Calculated results with some random noise added

- monoclinic HfO2 (P21/c), N_O-Ta_Hf complex: approximate HSE06 (remark: N_O–Ta_Hf(+6) has rearranged away from the named sites; N_O–Ta_Hf(+6) may not be converged; the host may rearrange around N_O–Ta_Hf(+5)) (+6/+5) level measured from the valence band maximum 0.26 eV